# Predictions of a model fitted to DFT for real and hypothetical materials (not first-principles results)

Cs2Tl8In10HfGe9Se40 (P-4)
functional: ML-HSE06
estimated energy band gap: 2.24 eV